Estimated by a model fitted to DFT

estimated HSE06 gives In on Si's site next to Sn on Si's site in sinoite (Si2N2O) (remark: shallow levels aren't counted) a transition level below conduction band (+1/0) of 6.45 eV. ML-HSE06 predicts that an iron atom occupying a silicon site beside a B_Ge substitution in SiGe, ordered as zinc blende (the real alloy is random) (remark: shallow levels aren't counted) has an energy of the 0/-1 transition below the conduction band bottom of 0.73 eV. ML-predicted HSE06 predicts that an empty Si lattice site and the P_Si substitutional defect on neighbouring sites in 4H-SiC (remark: shallow levels aren't counted) has a +1/0 level below the conduction band minimum of 2.48 eV. ML-predicted HSE06 gives a nearest-neighbor pair of a Ga_i interstitial and Be in place of one Ga atom in hexagonal GaN (remark: shallow levels aren't counted) a E_C − ε(+2/0) of 0.26 eV.